Compound  Functional  Remark  Formation energy per atom (ΔEf) [eV per atom]
amorphous Al2O3-SrO-SiO2 (31.6 mol% Al2O3 and 15.8 mol% SiO2, balance SrO)  ML-r2SCAN  a learned potential made the glass  -3.19
amorphous S67Al29Ti4 oxynitride with 19% N  ML-r2SCAN  a learned potential made the glass  -2.13
amorphous Te30Se27Si24Sb19  ML-r2SCAN+D3  a learned potential made the glass  -0.13
amorphous Al2O3-MgO-Sc2O3 (32.1 mol% Al2O3 and 10.7 mol% Sc2O3, balance MgO)  ML-r2SCAN  a learned potential made the glass  -3.10